Every entry in this file is a machine-learned estimate of what the listed functional would return, not a calculated or measured result. Some random noise has been added.

For a system consisting of the sodium–nitrogen complex (Na_{Ge}–N_{O}) in tetragonal GeO2, the surrogate HSE06 association energy for neutral defects (energy released on pairing) is 1.07 eV.
The surrogate r2SCAN+rVV10 data give the impurity-modified work of separation for the TiAl(101)/CaF2(111) (fluorite structure) interface with 4.9e14 titanium atoms per square centimetre (remark: this method failed a lab check: a work of adhesion's change between two substrates) as 0.76 J m-2.
Surrogate HSE06 | Ge containing the molybdenum interstitial attached to a dopant-vacancy complex of composition PV | interstitial binding energy (relative to the existing neutral cluster and a distant neutral interstitial, positive if bound) | 3.78 eV
In the case of substitutional Y on the Si site neighboring substitutional O on the Ge site in zincblende SiGe (atomically ordered alloy), the E$_b$ for neutral defects (energy cost of separating the pair) from surrogate HSE06 is about 3.62 eV.
The value we adopt for the surrogate HSE06 association energy (neutral pair from neutral constituents, > 0 is attractive) of Sb(C)-Ti(i) in 4H-carborundum (#186) is 0.51 eV.
The short answer is that the surrogate r2SCAN dopant segregation energy (best interface site relative to the semiconductor interior, negative if the interface is preferred) for an interstitial ruthenium atom at the junction of PtGa2 and Si(111) (remark: an idealized interface) is -1.5 eV.
If you need the binding energy (positive if they attract) (between neutral defects) for the O–C complex (O_i–C_i) in 4H-silicon carbide, surrogate HSE06 gives 2.2 eV.
As for CuAu(101) in contact with Cu2O(111) (cuprite structure) across an interface containing fluorine at 10.8 atoms per nm² (remark: this method failed a lab check: a work of adhesion's change between two substrates), the relaxed interfacial work of separation with surrogate r2SCAN+rVV10 comes out at 1.37 J m-2.
When the defect in Ge made by adding an interstitial fluorine atom to a vacancy whose nearest neighbours include one Al is treated with surrogate HSE06, the trap binding energy (last interstitial only, all species neutral, positive if trapped) is 1.9 eV.
Checked the surrogate r2SCAN+rVV10 relaxed adhesion energy (work per area to split the interface, minimized over which surface keeps the impurity) for Sb(0001) on ZrO2-terminated BaZrO3(001) (cubic perovskite structure) with 2.4 chlorine atoms per square nanometre trapped beneath the film (remark: this method failed a lab check: a work of adhesion's change between two substrates) and got 0.5 J m-2.
We report the surrogate r2SCAN film-substrate work of separation (including relaxation, with the impurity remaining on the surface where it is more stable) for Sn(100)/ZrO2(001) (tetragonal zirconia structure) with boron at an areal density of 4.2 nm^-2 between film and substrate (remark: not checked against measurements) as 0.3 J m-2.
In the case of the Au–O complex (Auᵢ–Oᵢ) in zinc-blende SiGe (an ordered alloy), the pairing energy (neutral defects, energy released on pairing) from surrogate HSE06 is 0.6 eV.
In the surrogate r2SCAN description of substitutional phosphorus on the Ge site at the Ge(001) face beneath a layer of Y3Si5 (remark: an idealized interface), the dopant segregation energy (positive if the dopant prefers the semiconductor interior to every interface site) is -1.50 eV.
